CuPd (110) coating on La-ended X1 oxyorthosilicate-structured La$_{2}$SiO$_{5}$ (010) / ML-r2SCAN+rVV10 with HSE06 band edges / electron barrier: 2.9 eV
TiAl (101) coating on thortveitite-structured Sc$_{2}$Si$_{2}$O$_{7}$ (110) / ML-r2SCAN+rVV10 with HSE06 band edges / electron barrier: 1.5 eV
Pt$_{3}$Sn (111) coating on wolframite-structured InTaO$_{4}$ (010) / ML-r2SCAN+rVV10 with HSE06 band edges / electron barrier: 2.3 eV
CuAu (101) coating on rock salt-structured LiF (110) / ML-r2SCAN+rVV10 with HSE06 band edges / electron barrier: 6.3 eV
Cd(0001) on LiGaO2(100) (β-NaFeO2 structure) / ML-r2SCAN+rVV10 with HSE06 band edges / electron barrier: 1.7 eV
NiAl(110) on SnO2(110) (rutile structure) / ML-r2SCAN+rVV10 with HSE06 band edges / electron barrier: -0.3 eV
Al3Sc(111) on Nb2O5(100) (B-type pentoxide structure) / ML-r2SCAN+rVV10 with HSE06 band edges / electron barrier: 0.3 eV
RuAl(110) on Na2O(111) (antifluorite structure) / ML-r2SCAN+rVV10 with HSE06 band edges / electron barrier: 2.5 eV
Cr (110) coating on Pb-ended tetragonal perovskite-structured PbTiO$_{3}$ (100) / ML-r2SCAN+rVV10 with HSE06 band edges / electron barrier: 0.6 eV
V (110) coating on monazite-structured LaPO$_{4}$ (001) / ML-r2SCAN+rVV10 with HSE06 band edges / electron barrier: 2.6 eV
CuZn(110) on In2O3(0001) (corundum structure) / ML-r2SCAN+rVV10 with HSE06 band edges / electron barrier: -0.3 eV
Rh(001) on NaCl(110) (rock salt structure) / ML-r2SCAN+rVV10 with HSE06 band edges / electron barrier: 2.6 eV
Pd (111) coating on monazite-structured LaPO$_{4}$ (001) / ML-r2SCAN+rVV10 with HSE06 band edges / electron barrier: 4.0 eV
Ir (111) coating on scheelite-structured LiYF$_{4}$ (112) / ML-r2SCAN+rVV10 with HSE06 band edges / electron barrier: 4.9 eV
Sb(0001) on MgGa2O4(001) (spinel structure) / ML-r2SCAN+rVV10 with HSE06 band edges / electron barrier: 1.9 eV
Hf (0001) coating on scheelite-structured SrMoO$_{4}$ (001) / ML-r2SCAN+rVV10 with HSE06 band edges / electron barrier: 0.6 eV
La (111) coating on γ-LiAlO2-structured LiAlO$_{2}$ (100) / ML-r2SCAN+rVV10 with HSE06 band edges / electron barrier: 1.3 eV
Pt(001) on YOF(0001) (rhombohedral oxyfluoride structure) / ML-r2SCAN+rVV10 with HSE06 band edges / electron barrier: 4.3 eV
CoAl (110) coating on fluorite-structured CdF$_{2}$ (111) / ML-r2SCAN+rVV10 with HSE06 band edges / electron barrier: 0.2 eV
Mo(110) on BaF2(111) (fluorite structure) / ML-r2SCAN+rVV10 with HSE06 band edges / electron barrier: 2.7 eV
V (110) coating on Sr-ended orthorhombic perovskite-structured SrHfO$_{3}$ (010) / ML-r2SCAN+rVV10 with HSE06 band edges / electron barrier: 1.3 eV
Sr (001) coating on matlockite-structured BiOCl (001) / ML-r2SCAN+rVV10 with HSE06 band edges / electron barrier: -0.2 eV
Al$_{3}$Sc (111) coating on rock salt-structured NaCl (001) / ML-r2SCAN+rVV10 with HSE06 band edges / electron barrier: 2.8 eV
Bi (0001) coating on orthorhombic perovskite-structured LaInO$_{3}$ (100) / ML-r2SCAN+rVV10 with HSE06 band edges / electron barrier: 1.6 eV